Calculated results with some random noise added

monoclinic HfO2, Mg on Hf's site next to interstitial Cu by approximate HSE06 => transition level above valence band (-1/-3) 4.97 eV
4H-SiC in P63mc, nearest-neighbour pair of the Al-on-Si substitution and substitutional Si on the C site by approximate HSE06 (remark: Al_Si–Si_C(+4) may not be converged) => +4/+1 level, VBM-referenced 0.56 eV
α-Al2O3, Ca in place of one Al atom next to Cl substituting for O by approximate HSE06 (remark: Ca_Al–Cl_O(-2) has rearranged away from the named sites; the host may rearrange around Ca_Al–Cl_O(-2); at or just beyond a band edge in HSE06) => ε(0/-2) above the valence band maximum 8.1 eV
monoclinic ZrO2 in P21/c, complex of F in place of one O atom and a vacant Zr site by approximate HSE06 (remark: the host may rearrange around F_O–v_Zr(+1); the host may rearrange around F_O–v_Zr(0); F_O–v_Zr can rearrange into a lower defect) => transition level above valence band (+1/0) 1.38 eV
quartz-type GeO2, F occupying one O site adjacent to H at an interstitial site by approximate HSE06 (remark: F_O–H_i(-2) has rearranged away from the named sites; the host may rearrange around F_O–H_i(-2); at or just beyond a band edge in HSE06) => (0/-2) level measured from the valence band maximum 5.53 eV
monoclinic Ga2O3, S_O-S_O complex by approximate HSE06 (remark: S_O–S_O(+4) may not be converged; the host may rearrange around S_O–S_O(+4)) => E(+4/+2) − E_VBM 1.02 eV
wurtzite GaN in P63mc, Mg_Ga substitution next to Zn on the Ga site by approximate HSE06 => energy of the 0/-1 transition above the valence band top 0.78 eV
HfZrO4 in Pc, nearest-neighbour pair of the Ti_Hf substitutional defect and the Ga_Hf substitutional defect, an ordered alloy by approximate HSE06 (remark: the host may rearrange around Ga_Hf–Ti_Hf(+1); the host may rearrange around Ga_Hf–Ti_Hf(+2)) => transition level for +2/+1 relative to the VBM -0.07 eV